Output of a DFT surrogate for real and hypothetical materials (not simulated directly):

amorphous germanium zirconium tellurium titanium oxide (Ge0.64Zr0.15Te0.11Ti0.1O2) by ML-r2SCAN+rVV10 (remark: a learned potential made the glass) -> density 4.23 g/cm³
amorphous Y50Hf45Si5 oxynitride with 50% N by ML-r2SCAN+rVV10 (remark: a learned potential made the glass) -> density 7.17 g/cm³
a-Ge-Te-P-Si (33 at.% Te, 18 at.% P and 14 at.% Si, balance Ge) by ML-r2SCAN+rVV10 (remark: a learned potential made the glass) -> density 4.68 g/cm³
amorphous silicon aluminum magnesium oxide (Al/(Si+Al+Mg) = 0.45, Mg/(Si+Al+Mg) = 0.08) by ML-r2SCAN+rVV10 (remark: a learned potential made the glass) -> density 2.64 g/cm³
amorphous zinc aluminum hafnium oxide (Al/(Zn+Al+Hf) = 0.22, Hf/(Zn+Al+Hf) = 0.18) by ML-r2SCAN+rVV10 (remark: a learned potential made the glass) -> density 5.95 g/cm³
amorphous hafnium zinc oxide (Hf0.79Zn0.21O1.79) by ML-r2SCAN+rVV10 (remark: a learned potential made the glass) -> density 8.98 g/cm³
amorphous tin gallium zinc oxide (Ga/(Sn+Ga+Zn) = 0.29, Zn/(Sn+Ga+Zn) = 0.22) by ML-r2SCAN+rVV10 (remark: a learned potential made the glass) -> density 6.12 g/cm³
a-B-Nb-Ni (17 at.% Nb and 7 at.% Ni, balance B) by ML-r²SCAN (remark: a learned potential made the glass) -> density 6.08 g/cm³
a-SiAlYON (18.7 at.% Si, 10.5 at.% Al, 9.7 at.% Y, 47.6 at.% O and 13.4 at.% N) by ML-r2SCAN+rVV10 (remark: a learned potential made the glass) -> density 3.49 g/cm³
amorphous Ta54Nb25Ti21 oxide by ML-r2SCAN+rVV10 (remark: a learned potential made the glass) -> density 6.06 g/cm³
amorphous Sr65W21Mg14 oxide by ML-r2SCAN+rVV10 (remark: a learned potential made the glass) -> density 5.04 g/cm³
a-IGTO (In:Sn:Ga = 63:28:9) by ML-r2SCAN+rVV10 (remark: a learned potential made the glass) -> density 6.69 g/cm³